Estimated by a model fitted to DFT

Task: estimate the ML-predicted HSE06 hybrid DFT result for an aluminum–silver defect pair ($\mathrm{Al_{Hf}}$–$\mathrm{Ag_{Hf}}$) in ferroelectric orthorhombic HfO$_2$ (remark: shallow levels aren't counted).
Answer: (-3/-4) defect level above the top of the valence band 2.19 eV

Task: estimate the surrogate HSE06 hybrid DFT result for a sodium–beryllium defect pair ($\mathrm{Na_{i}}$–$\mathrm{Be_{Si}}$) in 4H-SiC in P6$_3$mc, #186.
Answer: binding energy of the complex (positive = bound) for $\mathrm{Be_{Si}}$′ + $\mathrm{Na_{i}}^{•}$ → ($\mathrm{Be_{Si}}$–$\mathrm{Na_{i}}$)$^{×}$ 1.12 eV

Q: What does ML-estimated HSE06 hybrid DFT give for P on Al's site next to interstitial Be in α-Al2O3 in R-3c (remark: shallow levels aren't counted)?
A: The (+4/+2) defect level above the top of the valence band is 3.53 eV.